Surrogate-model predictions

ML-predicted DFT-HSE06 run on zinc-blende GaSb [F-43m], interstitial La (La_i) diffusion, triply positive finished: migration barrier = 1.49 eV
ML-predicted DFT-HSE06 run on HfSiO4 [I41/amd], Al on Hf's site next to Mg on Si's site finished: pairing energy (positive means attraction) for (Al_Hf–Mg_Si)^{+} from Al_Hf^{0} + Mg_Si^{+} = 1.41 eV
ML-predicted DFT-HSE06 run on alpha-quartz SiO2 [P3221], pair made of vanadium at an interstitial site and a missing O atom finished: pairing energy (positive means attraction) for EF at midgap = 0.91 eV
estimated DFT-HSE06 run on wurtzite ZnO [P63mc], F–Mn defect pair (F_i–Mn_Zn) (remark: shallow levels aren't counted) finished: (+/2+) level relative to the valence band maximum = 0.08 eV
surrogate DFT-HSE06 run on monoclinic HfO2, Li–H defect pair (Li_i–H_i) finished: pairing energy (positive means attraction) for (H_i–Li_i)^{2+} from H_i^{+} + Li_i^{+} = -0.09 eV
estimated DFT-HSE06 run on rutile titania, complex of an O vacancy and K on the Ti site (remark: shallow levels aren't counted) finished: (+/2+) level relative to the valence band maximum = 0.58 eV
ML-predicted DFT-HSE06 run on α-GaN, Zn–Cl defect pair (Zn_Ga–Cl_N) finished: pairing energy (positive means attraction) for neutral pair from neutral constituents = 4.11 eV
estimated DFT-HSE06 run on alpha-Al2O3, Y–Na defect pair (Y_Al–Na_Al) (remark: shallow levels aren't counted) finished: (2−/−) level relative to the valence band maximum = 1.7 eV